formula & symmetry & system & theory & remark & result \\
\hline
Cd27Se26Te & No. 216 & - & ML-HSEsol & - & ΔH_f -0.7 eV per atom \\
Ni3Y electrode on a-SiO2 & - & - & ML-DFT-r2SCAN & a learned potential made the glass & rigid work of separation 1.8 J m-2 \\
BGd & No. 63 & (010) face & ML-DFT-r2SCAN & - & work function φ 3.3 eV \\
Ti3Bi electrode on a-ZrO2 & - & - & ML-DFT-r2SCAN & a learned potential made the glass & rigid work of separation 2.3 J m-2 \\
BiClP & No. 83 & - & ML-DFT-HSE06 & - & estimated electronic band gap 1.4 eV \\
In4O12Sn3 & No. 1 & F on the O site, in the growth limit that most favours this defect & ML-r2SCAN with HSE06 band edges & further charges may be stable & defect formation energy with E_F halfway between the VBM and CBM -1.7 eV \\
amorphous 24.5Ta2O5–38.4SiO2–29.1MgO–7.9Al2O3 (mol%) & - & - & ML-DFT-r2SCAN & a learned potential made the glass & estimated band gap including tail states 3.9 eV \\
β-Al1.25In0.25Ga0.5O3/β-(AlxGa1−x)2O3 (x = 0.25) heterostructure on a (−201) β-Al0.5In0.25Ga1.25O3 substrate & - & - & an ML model of a dielectric-dependent hybrid + SOC & this method failed a lab check & conduction band step from the first layer to the second layer -0.5 eV \\